These calculated values have been blurred a little, so none is exact.

Our approximate HSE06 (VASP, unrelaxed) estimate of the segregation energy E$_{seg}$ from the bulk for sample 22 of the contact of amorphous Ti$_{0.50}$Si$_{0.50}$ on silicon with Si replaced by B at plane 4, site 2 (4 Si neighbours) is about -0.38 eV.
The approximate HSE06 (VASP, unrelaxed) result for the segregation energy E$_{seg}$ from the bulk of sample 3 of the contact of amorphous Ti$_{0.33}$Si$_{0.67}$ on silicon with Si replaced by P at plane 1, site 1 (4 Si neighbours) is about -0.35 eV.
In the case of sample 2 of the contact of amorphous Co$_{0.50}$Si$_{0.50}$ on silicon with Si replaced by As at plane 3, site 3 (4 Si neighbours), the segregation energy E$_{seg}$ from the bulk from approximate r²SCAN (VASP, relaxed) is about -0.6 eV.
In approximate HSE06 with spin–orbit coupling, the segregation energy E$_{seg}$ from the bulk associated with sample 3 of the contact of amorphous Ti$_{0.50}$Si$_{0.50}$ on silicon with Si replaced by As at plane 4, site 1 (4 Si neighbours) is about -0.2 eV.
